Estimates, from a fitted model

For each compound: ML-estimated room-temperature thermal conductivity [W/(cm K)]; ML-estimated enthalpy of formation from the elements [eV atom⁻¹]; ML-estimated bulk modulus [GPa]
PtAuSn | 0.227, -0.35, 144
Ga₀.₆B₀.₄N | 0.201, -0.9, 224
Cu3SnO | 0.203, -0.39, 95
Ni₂Ge | 0.220, -0.31, 178
Sm₂S₂Te | 0.0205, -2.2, 57
Sr₀.₀₁Mn₀.₉₉PSe₃ | 0.065, -0.51, 33.7
Eu₀.₂₃Pb₀.₇₇Se | 0.0103, -0.9, 51
Tb₃YIr₂O₁₀ | 0.0257, -2.8, 170
ZnTe₀.₁₆Se₀.₈₄ | 0.055, -0.8, 63
Nd₄SbClO₇ | 0.0135, -3.2, 92
O₀.₁PdS₀.₉ | 0.060, -0.39, 121
Nb₃CrO₆ | 0.0310, -2.6, 187
Rb2HgS2 (Ibam) | 0.0080, -1.0, 19.8
Er(GaSe₂)₃ | 0.0082, -1.1, 45.1
CaAuPbSe3F (P4/nmm) | 0.0070, -1.2, 41.1
Ba₁.₉₇Sr₀.₀₃HfTiO₆ | 0.0443, -3.6, 155
trigonal Rb₃Bi₂Cl₃F₆ (P3̄m1, trigonal) | 0.0055, -2.3, 25.2
Al₀.₆₇B₀.₃₃N | 0.216, -1.4, 228
Au₂Y | 0.55, -0.8, 109
RbLaTi₂O₆ | 0.0210, -3.3, 122
Ru₁.₄₇₃₆Ti₃.₄₃₈₄Si₂.₉₁₂Al₀.₁₇₆ | 0.060, -0.8, 177
CaAl0.02Ga1.98S4 | 0.0199, -1.3, 43.9
LiCo₂F₇ | 0.0297, -2.3, 43.7
PbZr₀.₃₁Ti₀.₆₉O₃ | 0.0161, -2.6, 81
CaSiAs₂ | 0.050, -0.69, 55
Zn0.84Be0.04Mg0.114Ba0.006Se | 0.0323, -0.9, 64
Ta0.6As0.4F5 | 0.0116, -2.8, 11.8
Sr₃Ca₁₅SnSe₁₉ | 0.0268, -2.2, 51
SrCa₂P₂ | 0.0424, -1.3, 41.8
InZrS₂ | 0.108, -1.3, 48.5
cubic Ag₀.₃₂Te₀.₆₈ (Pm3̄m, cubic) | 0.110, -0.05, 48.4
Ce3Ni4B0.16Si3.84 | 0.056, -0.76, 107